Output of a DFT surrogate (not simulated directly).

## nickel monoaluminide (110)/scandium disilicate (111) stack
ML-r²SCAN+rVV10 with HSE06 band edges results
electron barrier: 2.01 eV

## zinc(0001)/baddeleyite-type hafnium oxide (001) stack
ML-r²SCAN+rVV10 with HSE06 band edges results
electron barrier: 1.33 eV

## nickel(001)/gallium phosphate (01−12) stack
ML-r²SCAN+rVV10 with HSE06 band edges results
electron barrier: 2.49 eV

## AgMg(110)/lead(II) oxide (001) stack
ML-r²SCAN+rVV10 with HSE06 band edges results
electron barrier: 0.71 eV

## titanium nitride (001)/zinc tungstate (010) stack
ML-r²SCAN+rVV10 with HSE06 band edges results
electron barrier: 0.16 eV

## tin(100)/aluminum nitride (10−10) stack
ML-r²SCAN+rVV10 with HSE06 band edges results
electron barrier: 2.64 eV

## rhodium(001)/Li-terminated lithium aluminate (101) stack
ML-r²SCAN+rVV10 with HSE06 band edges results
electron barrier: 2.84 eV

## platinum(001)/beryllium oxide (10−10) stack
ML-r²SCAN+rVV10 with HSE06 band edges results
electron barrier: 6.06 eV